AsPd2Te2 (R-3m, No. 166) by ML-r²SCAN+rVV10 => interband ε2 at 1.5 eV 29.9
Cu6ZnGa2 (P-3m1) by ML-DFT-r2SCAN => interband ε2 at 1.5 eV 2.85